CaGeB2O6 [#15]; ML-DFT-r2SCAN; hole mass 3.4 m₀
SnLa2SrS6 [#146]; ML-r²SCAN+rVV10; hole mass 2.38 m₀
PuCr2K2S6 [#12]; ML-DFT-r2SCAN; hole mass 5.1 m₀
Fr2Zr2CdHgF14 [P1]; ML-DFT-r2SCAN; hole mass 16.5 m₀
RbKH2Br4 [I422]; ML-r²SCAN+rVV10; hole mass 2.14 m₀
Fr2MnBr4 [Pnma]; ML-r²SCAN+U+rVV10; hole mass 4.2 m₀
Mg2Ag2RbF7 [#4]; ML-DFT-r2SCAN; hole mass 14.0 m₀
Ba9Sc2S12 [C2/m]; ML-r²SCAN+rVV10; hole mass 1.65 m₀